Within ML-r2SCAN with HSE06 band edges, a N-for-Se substitution (N_Se) in copper gallium diselenide in #122 (in the growth that favours it most) (remark: further charges may be stable) is found to have a midgap formation energy of 1.86 eV.